Rough figures, taken from calculations and perturbed at random.

For a cubic HfRu (100) contact to rhombohedral Ba3Nb2O8 (01-12) (remark: this method failed a lab check: a barrier's change between two metals on one substrate), approximate r2SCAN+rVV10 with HSE06 band edges gives the hole barrier as about 4.29 eV.
Entry for In for Ge in the film (site 1, with 5 Ti and 1 Ge as neighbours) at a contact of amorphous Ti0.50(Si,Ge)0.50 on Si0.5Ge0.5, sample 13: approximate HSE06 with spin–orbit coupling segregation energy from the bulk = -1.29 eV.
If approximate HSE is used for the In0.25Ga0.75As/GaAs(001) heterostructure with an interfacial As atom replaced by N (1.56×10¹⁴ per cm²), the resulting shift of the band offsets (In0.25Ga0.75As less GaAs) is about 0.0 eV.
Modelling a nearest-neighbor Ta_Hf–Lu_Hf pair in monoclinic HfO2 (P2_1/c) with approximate HSE, one finds that the transition level above valence band (0/-1) is about 4.72 eV.
System: sample 3 of the contact of amorphous Ti0.33Si0.67 on silicon with Si replaced by P at plane 3, site 1 (4 Si neighbours); functional: approximate HSE06 with spin–orbit coupling; shift of the electron barrier: about -0.69 eV.
With approximate r²SCAN, the migration barrier (in all three dimensions) for vacancy-assisted diffusion of substitutional Re on Ru sites in Ru is 1.97 eV.
The approximate r²SCAN segregation energy (from the interior of Si0.5Ge0.5) for interstitial hydrogen at the interface of Si0.5Ge0.5 grown on (111)-oriented silicon (1.95×10¹⁴ per cm²) (remark: the alloy is an ordered stand-in) is about 0.0 eV.
System: Zn in Ru at 750 K; functional: approximate r²SCAN; free energy of segregation to grain boundaries: about -0.5 eV.
Within the approximate r2SCAN+rVV10 approximation, the unrelaxed work of separation for single-layer SnO/In (101) takes the value about 0.39 J/m².
